Pb15SiO17 (Pmm2, no. 25); ML-r²SCAN+rVV10; predicted band gap volume deformation potential: 3.10 eV